Estimated by a model fitted to DFT

compound & method & remark & work of separation [J m-2] \\
\hline
Al4C3 (0001) [R-3m] with a GeSe (100) [Pnma] overlayer & ML-predicted r2SCAN+rVV10 & - & 0.58 \\
BaPd (010) [Cmcm] with a HfMo2 (110) [Fd-3m] overlayer & ML-predicted r2SCAN+rVV10 & - & 1.96 \\
GeO2 (10-10) [P3_121] with a NbAs (001) [I4_1md] overlayer & ML-predicted r2SCAN+rVV10 & this method failed a lab check: work of separation & 3.76 \\
AlN (10-10) [P6_3mc] with a GeO2 (01-11) [P3_121] overlayer & ML-predicted r2SCAN+rVV10 & - & 1.71 \\
AgAlS2 (110) [I-42d] with a La2O2S (01-11) [P-3m1] overlayer & ML-predicted r2SCAN+rVV10 & - & 0.72 \\
I4/mmm Gd2BiO2(001) on P4/nmm BaHCl(101) & ML-predicted r2SCAN+rVV10 & this method failed a lab check: work of separation & 1.02 \\
KF (100) [Fm-3m] with an Ir2P (110) [Fm-3m] overlayer & ML-predicted r2SCAN+rVV10 & this method failed a lab check: work of separation & 0.35 \\
Sc(0001) on B-ended Ta2B(001) (CuAl2 structure) & ML-predicted r2SCAN+rVV10 & this method has passed no lab check, and failed one on pairs that react & 3.9 \\
PdSi (101) [Pnma] with a Ti3Se4 (11-20) [P6_3/m] overlayer & ML-predicted r2SCAN+rVV10 & - & 0.94 \\
MnIr (101) [P4/mmm] with a Mg (0001) [P6_3/mmc] overlayer & ML-predicted r2SCAN+rVV10 & - & 2.77 \\
TiGe2 (010) [Fddd] with a Cu3Al (100) [Pmmn] overlayer & ML-predicted r2SCAN+rVV10 & - & 2.33 \\
Im-3m Li(110) on P63/mmc Zr2InN(0001) & ML-predicted r2SCAN+rVV10 & - & 2 \\
BaS (100) [Fm-3m] with a Li (100) [Im-3m] overlayer & ML-predicted r2SCAN+rVV10 & this method failed a lab check: work of separation & 0.55 \\
Pnma Fe3C(010) on R-3m SnSb2Te4(0001) & ML-predicted r2SCAN+rVV10 & this method failed a lab check: work of separation & 1.64 \\
Na3P (0001) [P6_3/mmc] with a Re (0001) [P6_3/mmc] overlayer & ML-predicted r2SCAN+rVV10 & this method failed a lab check: work of separation & 1.87 \\
Pnnm CuSe2(010) on P42/nmc ZrO2(001) & ML-predicted r2SCAN+rVV10 & this method failed a lab check: work of separation & 0.32 \\
Bi2Te2S (0001) [R-3m] with an InAs (111)A [F-43m] overlayer & ML-predicted r2SCAN+rVV10 & - & 0.35 \\
I4/mmm Tb2O2Te(102) on R-3m NaInSe2(01-12) & ML-predicted r2SCAN+rVV10 & - & 0.57 \\
YPt3 (110) [Pm-3m] with a Ca (111) [Fm-3m] overlayer & ML-predicted r2SCAN+rVV10 & - & 3.68 \\
P-6m2 ZrTe(11-20) on Cmce Ga(001) & ML-predicted r2SCAN+rVV10 & - & 1.36 \\
PdCu3 (111) [Pm-3m] with a PrMg2 (100) [Fd-3m] overlayer & ML-predicted r2SCAN+rVV10 & - & 2.71 \\
Ca3BiN (110) [Pm-3m] with a RuAl (110) [Pm-3m] overlayer & ML-predicted r2SCAN+rVV10 & this method failed a lab check: work of separation & 1.22 \\
Cu (110) [Fm-3m] with a Fe (100) [Im-3m] overlayer & ML-predicted r2SCAN+rVV10 & - & 3.3 \\
Ti9Se2 (010) [Pbam] with a LaPt2 (100) [Fd-3m] overlayer & ML-predicted r2SCAN+rVV10 & - & 2.53 \\
Y(0001) on MoO2(010) (tugarinovite structure) & ML-predicted r2SCAN+rVV10 & this method has passed no lab check, and failed one on pairs that react & 3.68 \\
BiO2 (11-1) [C2/c] with an In (001) [I4/mmm] overlayer & ML-predicted r2SCAN+rVV10 & this method failed a lab check: work of separation & 2.17 \\
ScSe (100) [Fm-3m] with a Ta5Si3 (110) [I4/mcm] overlayer & ML-predicted r2SCAN+rVV10 & - & 2 \\
Cr (100) [Im-3m] with an YZn (111) [Pm-3m] overlayer & ML-predicted r2SCAN+rVV10 & - & 2.64 \\
Fm-3m Cu(100) on Fd-3m LaRu2(110) & ML-predicted r2SCAN+rVV10 & - & 3.19 \\
Rb2PtS2 (001) [Immm] with a Fe (110) [Im-3m] overlayer & ML-predicted r2SCAN+rVV10 & this method failed a lab check: work of separation & 0.51 \\
UO3 (110) [Pm-3m] with a Pd3Sn (110) [Pm-3m] overlayer & ML-predicted r2SCAN+rVV10 & this method failed a lab check: work of separation & 1.1 \\
NaHoS2 (0001) [R-3m] with a RbDyS2 (11-20) [R-3m] overlayer & ML-predicted r2SCAN+rVV10 & - & 0.6 \\